Task: estimate the ML-DFT-r2SCAN result for Hf₂Zr₂B₃ [P2/c, monoclinic].
Answer: 12 component of the elastic stiffness tensor in Voigt notation 79 GPa